Wherever a method is named below, the value is a machine-learned estimate of what it would give, not a calculation or measurement. Some random noise has been added.

The neutral-state binding energy for one Nb atom in an interstitial position as a nearest neighbour of an extra O atom between lattice sites in SiGe, ordered as zinc blende (the real alloy is random), according to ML-HSE06, is 0.4 eV.
The pair stabilization energy (energy saved by combining two neutral defects into a neutral complex) that ML-HSE06 assigns to the first-neighbour pair formed by the Hf_i defect and the La_Ge substitutional defect in SiGe is about 2.36 eV.
Next is a vacancy with two B and two Zn on neighbouring lattice sites in germanium, where ML-HSE06 puts the total binding energy (fully separated minus clustered, neutral charge states throughout) at 2.4 eV.
With exchange and correlation described by ML-HSE06, the pair binding energy (energy of the isolated neutral defects minus that of the neutral pair) for one La atom in place of a host Ge atom immediately neighbouring a single Ta interstitial in SiGe, ordered as zinc blende (the real alloy is random) is 2.37 eV.
ML-HSE06 puts the defect-defect binding energy for one Al atom in place of a host Ge atom as a nearest neighbour of Fe at an interstitial site in SiGe, ordered as zinc blende (the real alloy is random) (remark: all defects neutral) at about 1.2 eV.
